Machine-learning estimates, not calculations

Crystal	Space group	Case	Functional	Remark	Result
Si	Fd-3m	interstitial Pd atom in charge state +1, diamond-cubic	ML-predicted HSE06	-	migration barrier 0.24 eV
h-BN	P63/mmc	1NN complex of the In-on-B substitution with the Re_B substitutional defect	estimated HSE06	shallow levels aren't counted	0/-1 level, VBM-referenced 4.47 eV
HfSiO4	-	I substituting O and migrating via a O vacancy in charge state +3, zircon-type	ML-estimated r2SCAN	-	rate-limiting migration barrier 3.47 eV
zinc-blende InP	F-43m	P occupying one In site with Sb at a site normally held by In as its nearest neighbour	estimated HSE06	-	stabilization energy of the pair in P_In(+2) + Sb_In(+1) → P_In–Sb_In(+3) -0.41 eV